Rough figures, taken from calculations and perturbed at random

crystal; symmetry; system; theory; remark; result
monoclinic HfO2; P21/c; Si on Hf's site next to interstitial H; approximate HSE06; -; +1/-1 level, VBM-referenced 3.67 eV
4H-SiC; P63mc; single Cl atom replacing C paired with one H atom in an interstitial position at nearest-neighbour distance; approximate HSE06; -; energy lowering upon pairing, Cl_C(+2) + H_i(-1) → Cl_C–H_i(+1) 2.88 eV
wurtzite GaN; P63mc; As on N's site next to Fe on Ga's site; approximate HSE06; -; ε(0/-1) referenced to the valence band edge 2.27 eV
Hf0.5Zr0.5O2 in hafnia's polar orthorhombic form, with Hf and Zr in alternate (001) planes; -; H at an interstitial site adjacent to a single Zr vacancy; approximate HSE06; v_Zr–H_i(-5) may not be converged; energy of the -3/-5 transition above the valence band top 5.39 eV
Al2O3; -; diffusing Zn interstitials in charge state +2, corundum; approximate HSE06; -; energy barrier for diffusion (excluding formation) (in all three dimensions) 2.07 eV
α-quartz SiO2; -; H interstitial as a nearest neighbour of the O interstitial; approximate HSE06; -; fixed-charge binding energy (q = 0) 2.6 eV